ML-r2SCAN+rVV10 gives RuAl(110) on La2SiO5(−101) (X1 oxyorthosilicate structure) (remark: this method failed a lab check) a contact angle of 124 degrees.